Estimated by a model fitted to DFT

Pmmn Cu3Al(100) on I4/mmm Pt2Si(112)
functional: ML-estimated r2SCAN+rVV10
ideal work of separation: 3.06 J/m²

titanium aluminide (101)/MnP-type platinum silicide (111) interface
functional: ML-estimated r2SCAN+rVV10
remark: this method has passed no lab check, and failed one on pairs that react
ideal work of separation: 3.18 J/m²

titanium dioxide (110) (P4_2/mnm)/Sr4As2O(110)
functional: ML-estimated r2SCAN+rVV10
ideal work of separation: 1.02 J/m²

platinum monogermanide (011)/CoPt(100)
functional: ML-estimated r2SCAN+rVV10
ideal work of separation: 3.03 J/m²

yttrium(0001)/rock salt-type potassium chloride (001) interface
functional: ML-estimated r2SCAN+rVV10
remark: this method failed a lab check: a work of adhesion's change between two substrates
ideal work of separation: 0.45 J/m²

rhodium(111)/potassium tantalate (110)
functional: ML-estimated r2SCAN+rVV10
remark: this method failed a lab check: work of separation
ideal work of separation: 1.21 J/m²

actinium dihydride (111)/Zr5Al3C(0001)
functional: ML-estimated r2SCAN+rVV10
ideal work of separation: 1.81 J/m²

nickel(001)/alumina(100) (β-gallia type) interface
functional: ML-estimated r2SCAN+rVV10
remark: this method failed a lab check: a work of adhesion's change between two substrates
ideal work of separation: 0.9 J/m²

tantalum(110)/actinium chloride (10-10)
functional: ML-estimated r2SCAN+rVV10
remark: this method failed a lab check: work of separation
ideal work of separation: 0.72 J/m²

hafnium nitride (100)/MgAg(110)
functional: ML-estimated r2SCAN+rVV10
ideal work of separation: 1.77 J/m²

dinickel boride (110)/VTc(110)
functional: ML-estimated r2SCAN+rVV10
ideal work of separation: 4.79 J/m²

antimony(0001)/W-terminated tungsten carbide-type tungsten carbide (0001) interface
functional: ML-estimated r2SCAN+rVV10
remark: this method has passed no lab check, and failed one on pairs that react
ideal work of separation: 1.91 J/m²

Nb3Pt(111)/HoMg(100)
functional: ML-estimated r2SCAN+rVV10
ideal work of separation: 3.47 J/m²

Pd7Se4(010)/silver(100)
functional: ML-estimated r2SCAN+rVV10
ideal work of separation: 2 J/m²

Pd7Se4(010)/indium monoselenide (0001) (P-6m2)
functional: ML-estimated r2SCAN+rVV10
remark: this method failed a lab check: work of separation
ideal work of separation: 0.72 J/m²

LaCu2(10-11)/cadmium cyanamide (01-12)
functional: ML-estimated r2SCAN+rVV10
remark: this method failed a lab check: work of separation
ideal work of separation: 1.42 J/m²

dirhodium phosphide (111)/hafnium(0001)
functional: ML-estimated r2SCAN+rVV10
ideal work of separation: 4.07 J/m²

tetragonal barium titanate (100)/zinc aluminum selenide (001)
functional: ML-estimated r2SCAN+rVV10
ideal work of separation: 1.5 J/m²

Cmcm ScGe(111) on F-43m AlP(110)
functional: ML-estimated r2SCAN+rVV10
remark: this method failed a lab check: work of separation
ideal work of separation: 1.18 J/m²

I4/mcm Cr5B3(112) on Pmn21 Cu2CdGeS4(010)
functional: ML-estimated r2SCAN+rVV10
remark: this method failed a lab check: work of separation
ideal work of separation: 2.75 J/m²

chromium tetraboride (100)/orthorhombic perovskite barium titanate (100)
functional: ML-estimated r2SCAN+rVV10
remark: this method failed a lab check: work of separation
ideal work of separation: 3.06 J/m²

lead telluride (110)/SiGe(110)
functional: ML-estimated r2SCAN+rVV10
ideal work of separation: 1.01 J/m²

ditantalum nitride (10-10)/ruthenium(0001)
functional: ML-estimated r2SCAN+rVV10
ideal work of separation: 4.55 J/m²

thorium monophosphide (100)/nickel fluoride (100)
functional: ML-estimated r2SCAN+rVV10
remark: this method failed a lab check: work of separation
ideal work of separation: 0.8 J/m²